Calculated results with some random noise added

| compound | symmetry | system | functional | result |
|---|---|---|---|---|
| monoclinic zirconia | #14 | Al substituting for Zr adjacent to Mg substituting for Zr | approximate HSE | complex binding energy ((Al(Zr)–Mg(Zr)) (q = -3) from Al(Zr) (q = -1) + Mg(Zr) (q = -2), > 0 is attractive) -0.19 eV |
| wurtzite gallium nitride | - | Al substituting for Ga adjacent to a Ga vacancy | approximate HSE | complex binding energy ((Al(Ga)–V(Ga)) (q = -2) from Al(Ga) (q = 0) + V(Ga) (q = -2), > 0 is attractive) 0 eV |